Surrogate-model predictions

At the ML-estimated HSE06 level, Sb migration by the interstitial mechanism in ZrSiO4 (I41/amd) (zircon-type, charge +5) shows an energy barrier for diffusion (excluding formation) of 1.88 eV.
According to estimated HSE06, Al substituting for C directly beside a single Li interstitial in diamond has a neutral binding energy of 5.63 eV.
At the estimated HSE06 level, a complex of the Mg_Si substitutional defect and the Lu_Si substitutional defect at nearest-neighbour separation in alpha-quartz SiO2 (P3221) shows a binding energy associated with Lu_Si(0) + Mg_Si(+1) → Lu_Si–Mg_Si(+1) of 2.6 eV.
According to ML-HSE06, the Fe_Al substitutional defect in the first coordination shell of the Si-on-Al substitution in corundum (Al2O3) (remark: shallow levels aren't counted) has a +3/+2 transition level relative to the CBM (downward) of 8.05 eV.
At the ML-estimated HSE06 level, a nearest-neighbor pair of a K_B substitution and an Al atom occupying a B site in cubic BAs (F-43m) shows an association energy for Al_B(0) + K_B(0) + h⁺ → Al_B–K_B(+1) of 0.33 eV.
According to ML-predicted HSE06, the Fe_B-O_N pair in bulk hexagonal BN has a pair binding energy for a Fermi level at the conduction band's bottom of 2.38 eV.
At the ML-HSE06 level, a complex of Na substituting for Cd and substitutional Be on the Cd site at nearest-neighbour separation in zinc-blende CdTe (F-43m) shows an equilibrium binding energy at the conduction band's bottom of 0.13 eV.
At the ML-predicted HSE06 level, F on O's site next to Y on In's site in crystalline InGaZnO4, with Ga and Zn ordered in rows shows a complex binding energy for total charge +1 of 0.14 eV.
At the ML-predicted r2SCAN level, copper hopping via vacancies in NiSi2 (Fm-3m) (fluorite-type, on Si's site, paired with a vacancy of Si) shows a migration enthalpy of 1.69 eV.
At the surrogate HSE06 level, a Nb_Zn substitution paired with a Si_Zn substitution in zinc-blende ZnSe (remark: shallow levels aren't counted) shows a thermodynamic +1/0 level above the valence band of 2.2 eV.
At the ML-predicted HSE06 level, one Be atom in place of a host Hf atom and Fe substituting for Zr on neighbouring sites in HfZrO4 (Pc) (an ordered alloy) (remark: shallow levels aren't counted) shows a ε(-3/-4) − E_V of 3.54 eV.
According to surrogate HSE06, oxygen on the selenium site next to a nickel interstitial in 2H-WSe2 (P63/mmc) has a pair binding energy at total charge 0 of 0.14 eV.
According to ML-estimated HSE06, B in place of one Si atom beside Au substituting for C in 4H-SiC (remark: shallow levels aren't counted) has a thermodynamic +1/0 level above the valence band of 0.62 eV.
At the surrogate HSE06 level, a nearest-neighbor pair of interstitial lithium and a beryllium atom at an interstitial site in diamond-cubic Ge shows a E_B (neutral) of 0.51 eV.
According to estimated HSE06, La substituting for Zr next to Mn in place of one Zr atom in monoclinic ZrO2 (P21/c) (remark: shallow levels aren't counted) has a ε(0/-1) referenced to the valence band edge of 1.31 eV.
According to ML-HSE06, the Si_N-W_Al pair in wurtzite AlN has a binding energy (positive if they attract) (Si_N(-1) + W_Al(0) → Si_N–W_Al(-1)) of 1.27 eV.
According to ML-estimated HSE06, the nearest-neighbour pair of a single H interstitial and an interstitial Mn atom in silicon has a defect-pair binding energy for H_i(0) + Mn_i(+1) → H_i–Mn_i(+1) of 1.93 eV.
At the ML-predicted HSE06 level, Si on the In sublattice adjacent to Al occupying one In site in CuAu-type InGaAs2 (an ordered alloy) shows a binding energy at E_F = mid-gap of -0.08 eV.
According to ML-estimated HSE06, one Fe atom in an interstitial position with S substituting for O as its nearest neighbour in β-Ga2O3 (remark: shallow levels aren't counted) has a ε(+6/+4) above the valence band maximum of 0.71 eV.
According to ML-predicted r2SCAN, As_O + V_O complex carrying total charge -1 in tetragonal SrTiO3 has a migration energy of 2.81 eV.
At the ML-estimated HSE06 level, a complex of a S atom occupying an O site and a Fe atom at an interstitial site in rutile TiO2 shows a binding energy (positive if they attract) (S_O(0) + Fe_i(+1) → S_O–Fe_i(+1)) of 0.14 eV.
At the ML-predicted HSE06 level, the Cu interstitial in the first coordination shell of a single Na atom replacing Hf in ferroelectric orthorhombic HfO2 (remark: shallow levels aren't counted) shows a charge transition level (0/-1) below the conduction band minimum of 4.72 eV.
According to ML-predicted HSE06, Ti(i)(+1) in Cu2O (Pn-3m) (cuprite) has a migration barrier of 0.71 eV.
According to ML-predicted HSE06, the C_In-Sn_In pair in bixbyite In2O3 has a binding energy when E_F lies at mid-gap of 0.02 eV.
According to ML-estimated HSE06, substitutional phosphorus on the gallium sublattice paired with interstitial chromium in wurtzite GaN has a binding energy for P_Ga(0) + Cr_i(0) → P_Ga–Cr_i(0) of 1.65 eV.
At the ML-estimated HSE06 level, the Ga_Y-Na_Y complex in cubic Y2O3 (remark: shallow levels aren't counted) shows a E(+1/0) − E_VBM of 0.63 eV.
At the ML-estimated HSE06 level, the first-neighbour pair formed by the Hf monovacancy and a single Fe atom replacing Si in HfSiO4 (I41/amd) shows a complex binding energy for total charge +1 of 1.31 eV.
At the ML-predicted r2SCAN level, Cr_int^+3 in YF3 (Pnma) (orthorhombic) shows a migration barrier of 1.86 eV.
According to estimated HSE06, the 1NN complex of an empty Ga lattice site with interstitial Fe in cubic GaAs has a complex binding energy for total charge -2 of 1.67 eV.
According to ML-HSE06, the nearest-neighbour pair of Sn on the Si sublattice and Be at an interstitial site in β-Si3N4 (remark: shallow levels aren't counted) has a E_C − ε(+2/0) of 3.38 eV.
According to ML-estimated HSE06, substitutional iron on the germanium sublattice paired with the oxygen vacancy in argutite (GeO2) has a neutral binding energy of 2.28 eV.
At the ML-r2SCAN level, Pt_Ag with a neighbouring V_Ag in Ag (fcc) shows a diffusion barrier of 1.04 eV.